Estimates for ideal, clean interfaces

formula & method & remark & work of separation [J/m²] \\
\hline
I4/mcm Zr2Si(001) on Pm-3n V3Si(100) & surrogate r2SCAN+rVV10 & - & 4.3 \\
P63/m Nb3Te4(10-10) on Pn-3m Ag2O(100) & surrogate r2SCAN+rVV10 & this method failed a lab check: work of separation & 2.2 \\
Pm-3n V3Sn(100) on Aea2 Si2CN4(100) & surrogate r2SCAN+rVV10 & this method failed a lab check: work of separation & 1.8 \\
I222 Ag2BaSnSe4(001) on Pm-3m CsBr(110) & surrogate r2SCAN+rVV10 & - & 0.2 \\
P6/mmm YCo5(11-21) on P63/mcm Y5Si3(10-10) & surrogate r2SCAN+rVV10 & - & 3.3 \\
Cmcm Pd$_3$S (110)/P2$_1$2$_1$2$_1$ KAs (001) & surrogate r2SCAN+rVV10 & this method failed a lab check: work of separation & 1.2 \\
Immm V3B4(112) on P63mc CdSe(10-10) & surrogate r2SCAN+rVV10 & this method failed a lab check: work of separation & 1.4 \\
P6$_3$/mmc Ru (10$\bar{1}$0)/Fm$\bar{3}$m Ir (110) & surrogate r2SCAN+rVV10 & - & 5.4 \\
R-3m AgScO2(0001) on P63mc CdSe(10-10) & surrogate r2SCAN+rVV10 & - & 1.3 \\
I4/mmm Hf3Te2(001) on P-6m2 TaN(10-11) & surrogate r2SCAN+rVV10 & - & 1.7 \\
Fm-3m NdTe(100) on F-43m GaN(100) & surrogate r2SCAN+rVV10 & this method failed a lab check: work of separation & 2.8 \\
Cmcm Hf$_3$AlN (001)/Fm$\bar{3}$m PbSe (111) & surrogate r2SCAN+rVV10 & this method failed a lab check: work of separation & 1.9 \\
Pm-3m NdCd(111) on R-3c Al2O3(0001) & surrogate r2SCAN+rVV10 & this method failed a lab check: work of separation & 2.2 \\
Pbcn W$_2$C (101)/Fm$\bar{3}$m DyH$_2$ (111) & surrogate r2SCAN+rVV10 & - & 3 \\
Fm-3m NaBr(100) on Fm-3m MgSe(100) & surrogate r2SCAN+rVV10 & - & 0.2 \\
Fm$\bar{3}$m TaC (100)/P$\bar{3}$m1 BaMg$_2$P$_2$ (0001) & surrogate r2SCAN+rVV10 & this method failed a lab check: work of separation & 1 \\
P-31m Ta2N(10-10) on P63/mmc Nb2AlC(0001) & surrogate r2SCAN+rVV10 & - & 4.5 \\
I4/mcm V5Si3(100) on Fm-3m GeTe(100) & surrogate r2SCAN+rVV10 & this method failed a lab check: work of separation & 3.3 \\
F$\bar{4}$3m AlSb (110)/I$\bar{4}$3d Th$_3$P$_4$ (110) & surrogate r2SCAN+rVV10 & - & 1.2 \\
Pm-3m LaPd3(111) on P63/mmc V2AlC(0001) & surrogate r2SCAN+rVV10 & - & 3.8 \\
Pnma Cr$_3$C$_2$ (001)/P6$_3$/mmc PtSb (10$\bar{1}$0) & surrogate r2SCAN+rVV10 & - & 2.5 \\
Fm-3m Co2MnAl(100) on P4/nmm BiOF(001) & surrogate r2SCAN+rVV10 & this method failed a lab check: work of separation & 1.4 \\
Fm-3m NiSi2(110) on P42/mnm RuO2(110) & surrogate r2SCAN+rVV10 & - & 2.4 \\
Fm-3m ScAs(100) on R-3m CdCN2(01-12) & surrogate r2SCAN+rVV10 & this method failed a lab check: work of separation & 0.9 \\